Properties predicted by machine learning for known or invented materials.

tetragonal YBi2O4Br (space group P4/mmm, tetragonal) | ML-r2SCAN meta-GGA | electronic permittivity by r2SCAN 5.3
RaCaTi2O6 (space group P4/mmm) | ML-HSE06 with spin-orbit coupling where it matters, over all directions | electron effective mass 0.7 m_e
orthorhombic CsCuIrS3 (space group Cmcm, orthorhombic) | ML-HSE06 hybrid DFT | estimated band gap 0.2 eV
rhombohedral MoPd2Au (space group R-3m, rhombohedral) | ML-r2SCAN meta-GGA | plasma frequency 6.4 eV